Machine-learning estimates, not calculations

At the ML-estimated HSE06 level, Te on O's site next to interstitial Li in monoclinic HfO2 (space group P21/c) shows a binding energy of the complex (energy released on pairing) for Te_{O}⁰ + Li_{i}⁻¹ → (Te_{O}–Li_{i})⁻¹ of 0.8 eV.

According to estimated HSE06, a complex of substitutional As on the Al site and substitutional Be on the Al site in AlN has a binding energy of the complex (energy released on pairing) for EF at the VBM of 0.21 eV.

At the ML-predicted HSE06 level, a complex of substitutional In on the Ga site and substitutional Te on the O site in beta-Ga2O3 (space group C2/m) shows a binding energy of the complex (energy released on pairing) for In_{Ga}⁰ + Te_{O}⁺⁴ → (In_{Ga}–Te_{O})⁺⁴ of 0.01 eV.

According to ML-HSE06, Ge on Al's site next to Sr on Al's site in alpha-Al2O3 (space group R-3c) has a binding energy of the complex (energy released on pairing) for Ge_{Al}⁻³ + Sr_{Al}⁻¹ → (Ge_{Al}–Sr_{Al})⁻⁴ of -0.63 eV.